Surrogate-model predictions

ML-HSE06 run on α-quartz SiO2, one N atom in an interstitial position with the Al-on-Si substitution as its nearest neighbour finished: binding energy with the Fermi level at mid-gap = 0.5 eV
ML-predicted HSE06 run on baddeleyite-type HfO2, In_Hf substitution next to a manganese interstitial finished: binding energy (positive if they attract) (In_Hf(-1) + Mn_i(+2) → In_Hf–Mn_i(+1)) = 0.84 eV
ML-estimated HSE06 run on bixbyite In2O3, Si substituting for In immediately neighbouring the La-on-In substitution finished: binding energy (positive if they attract) (La_In(0) + Si_In(+1) → La_In–Si_In(+1)) = 0.39 eV
ML-HSE06 run on zinc-blende GaSb (space group F-43m), Zn on Ga's site next to interstitial Na finished: equilibrium binding energy at mid-gap = 0.32 eV
ML-predicted HSE06 run on fluorite CeO2, Si_Ce substitution next to a Li atom at an interstitial site finished: association energy for Si_Ce(+1) + Li_i(+1) → Si_Ce–Li_i(+2) = 0.56 eV
ML-HSE06 run on α-Al2O3, N interstitial beside an Y_Al substitution finished: binding energy (positive if they attract) (Y_Al(+1) + N_i(+2) → Y_Al–N_i(+3)) = 0.3 eV
ML-predicted HSE06 run on monoclinic ZrO2, single Ca atom replacing Zr adjacent to P on the Zr sublattice finished: binding energy (positive if they attract) (Ca_Zr(-2) + P_Zr(-1) → Ca_Zr–P_Zr(-3)) = 0.11 eV
ML-HSE06 run on anatase TiO2, Ge at a Ti site next to K on the Ti site finished: neutral binding energy = 0.51 eV
ML-estimated HSE06 run on Hf0.5Zr0.5O2 in hafnia's polar orthorhombic form, with Hf and Zr in alternate (001) planes, Ti on the Zr sublattice and Se on the O sublattice side by side finished: complex binding energy for total charge -1 = 0.56 eV
ML-estimated HSE06 run on rutile GeO2 (space group P42/mnm), interstitial H beside a Be_Ge substitution finished: charge-neutral pair binding energy = 4.11 eV
ML-estimated HSE06 run on beta-Ga2O3 (space group C2/m), Te_O-V_Ga pair finished: binding energy (attraction positive) for Te_O(+2) + v_Ga(+1) → Te_O–v_Ga(+3) = 6.81 eV
ML-HSE06 run on β-Si3N4, substitutional P on the Si sublattice next to a Na interstitial finished: binding energy (positive if they attract) (between neutral defects) = 3.48 eV
estimated HSE06 run on CuAu-I ordered InGaAs2 (space group P-4m2), Zn replacing a Ga atom paired with interstitial O, an ordered alloy finished: Fermi-level-dependent binding energy at mid-gap = 0.01 eV
ML-estimated HSE06 run on wurtzite GaN (space group P63mc), one Hf atom in place of a host Ga atom with a single Li interstitial as its nearest neighbour finished: binding energy (positive if they attract) (Hf_Ga(+1) + Li_i(+1) → Hf_Ga–Li_i(+2)) = -0.39 eV
ML-predicted HSE06 run on cubic BN, interstitial boron beside gallium replacing a nitrogen atom finished: binding energy (positive if they attract) (Ga_N(+2) + B_i(+1) → Ga_N–B_i(+3)) = 0.82 eV
ML-estimated HSE06 run on zinc-blende GaAs, nearest-neighbour configuration of Si substituting for Ga and one Li atom in an interstitial position finished: binding energy (positive if they attract) (Si_Ga(+1) + Li_i(+1) → Si_Ga–Li_i(+2)) = -0.38 eV
ML-predicted HSE06 run on Si-I, extra Cr atom between lattice sites paired with the Ag_Si substitutional defect at nearest-neighbour distance finished: binding energy (Fermi level at the conduction band's bottom) = 1.63 eV
ML-HSE06 run on wurtzite AlN (space group P63mc), Sn on the Al sublattice next to the Mg-on-Al substitution finished: binding energy with pair and constituents neutral = 4.58 eV
ML-estimated HSE06 run on bixbyite Sc2O3, Ni_i defect in the first coordination shell of Ta occupying one Sc site finished: defect-pair binding energy for Ta_Sc(+2) + Ni_i(+2) → Ta_Sc–Ni_i(+4) = -1.01 eV
estimated HSE06 run on 4H-SiC, O_i defect and one Sb atom in place of a host Si atom on neighbouring sites finished: binding energy when E_F lies at the valence band's top = -0.44 eV
estimated HSE06 run on bulk 2H-MoS2, extra H atom between lattice sites and the Li-on-Mo substitution side by side finished: binding energy evaluated at the conduction band's bottom = 1.32 eV
estimated HSE06 run on tetragonal SrTiO3 (space group I4/mcm), lanthanum substituting for strontium next to a tungsten atom occupying a strontium site finished: pair binding energy at total charge +2 = -0.05 eV
surrogate HSE06 run on germanium, nearest-neighbor pair of oxygen substituting for germanium and a carbon atom occupying a germanium site finished: equilibrium binding energy at the conduction band's bottom = 0.8 eV
surrogate HSE06 run on hexagonal La2O3 (space group P-3m1), Fe_La substitutional defect and the Na-on-La substitution on neighbouring sites finished: E_B (neutral) = 0.6 eV